formula  symmetry  system  functional  result
monolayer GaTe on ZrSiSe  -  -  ML-r2SCAN+rVV10  unrelaxed work of separation 0.28 J/m²
Ta2N  Pbcn  (102) surface  ML-r²SCAN  work function 3.68 eV